# ML estimates for real and hypothetical materials

Crystal; Space group; System; Theory; Surface energy σ [J m⁻²]
CuMg2InTe4; I-42m, no. 121; (101) face; ML-r2SCAN+rVV10; 0.5